To the reader: each result here is what a machine-learned model estimates the named functional would give, not a calculation or measurement. Some random noise has been added.

Based on surrogate r2SCAN, the minimum segregation energy (interface minus semiconductor interior, at the most favourable site) for an interstitial Ag atom in the interfacial region of Na/SiGe(110) (remark: an idealized interface) is estimated at about -2.05 eV.
If you need the dopant segregation energy for interstitial Hf sitting between the ScPt3 film and the Si(111) surface (remark: an idealized interface), surrogate r2SCAN gives -2.8 eV.
For the complex binding energy (sum of the two neutral formation energies minus that of the neutral pair) for the Mn_i defect immediately neighbouring Bi at a site normally held by C in SiC (P63mc), the surrogate HSE06 value is about 0.1 eV.
At the surrogate r2SCAN level, the interfacial dopant segregation energy for an extra Cr atom between lattice sites sitting between the Nb3Ge film and the Si(111) surface (remark: an idealized interface) is about -2.62 eV.
For a system consisting of one C atom in place of a host Si atom in the interfacial region of YCu5/Si(001) (remark: an idealized interface), the surrogate r2SCAN dopant segregation energy (best interface site relative to the semiconductor interior, negative if the interface is preferred) is -0.7 eV.
Within surrogate r2SCAN, the best-site segregation energy (interface minus semiconductor interior) for interstitial Zn at the interface between Rh and SiGe(001) (remark: an idealized interface) comes to about -2.5 eV.
The surrogate r2SCAN value of the interface segregation energy (referenced to the dopant inside the semiconductor, negative if the best interface site attracts it) for the Mo interstitial at the junction of Pd and SiGe(110) (remark: an idealized interface) is -2.2 eV.
For a system consisting of a pair of adjacent defects in rhombohedral LaAlO3 comprising Cl at a site normally held by O and an interstitial Na atom, the surrogate HSE06 pair binding energy (neutral charge states, negative if unbound) is 0.2 eV.
What does surrogate HSE06 give for the interstitial binding energy (relative to the existing neutral cluster and a distant neutral interstitial, positive if bound) of Mn at an interstitial site added to a vacancy decorated with two B on adjacent substitutional sites in Ge (Fd-3m)? about 4.03 eV.
The entry for Ba substituting for Ge and a single Pd atom replacing Ge on neighbouring sites in Ge (Fd-3m) records the surrogate HSE06 complex binding energy (sum of the two neutral formation energies minus that of the neutral pair) as 2.0 eV.
Estimated pair binding energy for interstitial Mn paired with S at an interstitial site at nearest-neighbour distance in ZnTe (F-43m) (remark: all defects neutral) (surrogate HSE06): 1.9 eV.
